orthorhombic Cl6CuO12PbTl2 in #69 by ML-DFT (r2SCAN) => vibrational free energy (200 K) 38.3 meV/atom
rhombohedral Ba4O6Pd in #167 by ML-DFT (r2SCAN) => vibrational free energy (200 K) 26.5 meV/atom
hexagonal AlNiS7Y3 in #173 by ML-DFT (r2SCAN) => vibrational free energy (200 K) 22.9 meV/atom
trigonal BaCu8P4 in #164 by ML-DFT (r2SCAN) => vibrational free energy (200 K) 7.6 meV/atom
Zn2NBr in Pnma by ML-DFT (r2SCAN) => vibrational free energy (200 K) 17.7 meV/atom
rhombohedral P3TaTe8 in #166 by ML-r2SCAN+rVV10 => vibrational free energy (200 K) -8.3 meV/atom
monoclinic Ca2O8Si3 in #4 by ML-DFT (r2SCAN) => vibrational free energy (200 K) 81.2 meV/atom
monoclinic CoO2Te in #11 by ML-r2SCAN+rVV10 => vibrational free energy (200 K) 35.9 meV/atom
orthorhombic Fe4Ge4La3 in #71 by ML-DFT (r2SCAN) => vibrational free energy (200 K) -0.4 meV/atom
tetragonal Al12Ga in #139 by ML-DFT (r2SCAN) => vibrational free energy (200 K) 22.8 meV/atom
orthorhombic HfO3W in #66 by ML-r2SCAN+U => vibrational free energy (200 K) 50.5 meV/atom
tetragonal Fe4Nb4Si7 in #139 by ML-DFT (r2SCAN) => vibrational free energy (200 K) 37.9 meV/atom
MgScON in P4/mmm by ML-DFT (r2SCAN) => vibrational free energy (200 K) 63.8 meV/atom
trigonal NiRuSb2Tl3W2 in #156 by ML-DFT (r2SCAN) => vibrational free energy (200 K) -15.9 meV/atom
hexagonal BeCaP in #194 by ML-DFT (r2SCAN) => vibrational free energy (200 K) 44.6 meV/atom
Na3BaH7 in P42/mnm by ML-DFT (r2SCAN) => vibrational free energy (200 K) 99.1 meV/atom